1. Sn<sub>3</sub>GaSr<sub>2</sub> [I4<sub>1</sub>/amd, tetragonal]: ML-r2SCAN states at Fermi level 0.427 per eV per atom
2. glassy germanium-silicon-tellurium (30 at.% Ge, 35 at.% Si and 35 at.% Te): ML-r2SCAN+rVV10 (remark: a learned potential made the glass) mean coordination 3.3